Machine-learning estimates, not calculations

When the Cuᵢ–Li_Ga complex in monoclinic gallium sesquioxide is calculated with surrogate HSE06, the binding energy (positive if they attract) (Li_Ga(-1) + Cu_i(+2) → Li_Ga–Cu_i(+1)) is 2.34 eV.
When the Zn_Ge–Zn_Ge complex in diamond-cubic germanium is calculated with ML-estimated HSE06, the binding energy (positive if they attract) (Zn_Ge(-2) + Zn_Ge(-2) + h⁺ → Zn_Ge–Zn_Ge(-3)) is -0.75 eV.
We ran ML-estimated HSE06 on the Si_Ca–C_F complex in α-calcium difluoride (remark: shallow levels aren't counted) and found that its transition level above valence band (+3/+2) is 3.86 eV.
When the Li_Si–C_Si complex in alpha-quartz silicon(IV) oxide is calculated with surrogate HSE06, the binding energy (positive if they attract) (C_Si(0) + Li_Si(0) → C_Si–Li_Si(0)) is 1.6 eV.
We ran ML-estimated HSE06 on the Kᵢ–Hᵢ complex in ceria (ceric oxide) (space group Fm3̄m, no. 225) and found that its binding energy (positive if they attract) (between neutral defects) is 0.16 eV.
We ran ML-HSE06 on the Vac_O–C_Ti complex in anatase (titanium(IV) oxide) and found that its binding energy (positive if they attract) (Fermi level at the conduction band's bottom) is 0.8 eV.
When Ga on Mo's site next to interstitial Cl in 2H-MoS2 (space group P63/mmc) is calculated with surrogate HSE06 (remark: shallow levels aren't counted), the transition level above valence band (-1/-2) is 0.87 eV.
We ran estimated HSE06 on the Ge_Al–Cl_O complex in alpha-aluminum(III) oxide (space group R3̄c, no. 167) (remark: shallow levels aren't counted) and found that its transition level above valence band (+2/0) is 4.91 eV.